Machine-learning estimates, not calculations

Compound	Space group	System	Functional	Remark	Result
2H-tungsten disulphide	-	pair made of a Hf substitutional on W and a S monovacancy	surrogate DFT-HSE06	-	binding energy (positive if they attract) (between neutral defects) 0.35 eV
3C-SiC	F-43m	interstitial Ni next to interstitial O	ML-DFT-HSE06	-	binding energy (positive if they attract) (between neutral defects) 0.77 eV
HZO	Pc	pair made of an Al substitutional on Zr and the Cr interstitial, long-range-ordered alloy	estimated DFT-HSE06	-	binding energy (positive if they attract) (between neutral defects) 3.68 eV
β-gallia	-	Cr interstitial migration, neutral	surrogate DFT-HSE06	-	migration barrier 0.61 eV
monoclinic HfO2	P21/c	Fe on Hf's site next to interstitial F	ML-DFT-HSE06	shallow levels aren't counted	transition level above valence band (0/-1) 1.14 eV
zinc-blende gallium(III) arsenide	F-43m	pair made of a Cd substitutional on Ga and a Sn substitutional on Ga	ML-DFT-HSE06	-	binding energy (positive if they attract) (between neutral defects) 1.62 eV
diamond cubic Si	Fd-3m	Ca on Si's site next to N on Si's site	ML-estimated DFT-HSE06	-	binding energy (positive if they attract) (between neutral defects) 2.49 eV
bixbyite scandium(III) oxide	-	Br interstitial migration, +3 charge state	ML-estimated DFT-r2SCAN	-	migration barrier 1.94 eV
wurtzite aluminum nitride	-	pair made of a Re substitutional on Al and a Zr substitutional on Al	ML-estimated DFT-HSE06	-	binding energy (positive if they attract) (Re_Al(-1) + Zr_Al(-1) → Re_Al–Zr_Al(-2)) 0.98 eV
zinc-blende ZnS	-	Ga interstitial migration, +1 charge state	estimated DFT-r2SCAN	-	migration barrier 0.98 eV
rutile GeO2	P42/mnm	C on O's site next to N on O's site	ML-predicted DFT-HSE06	-	binding energy (positive if they attract) (C_O(-1) + N_O(-1) → C_O–N_O(-2)) -0.29 eV
α-quartz silicon dioxide	-	pair made of a Sr substitutional on Si and the F interstitial	estimated DFT-HSE06	-	binding energy (positive if they attract) (Sr_Si(-2) + F_i(-1) → Sr_Si–F_i(-3)) -0.62 eV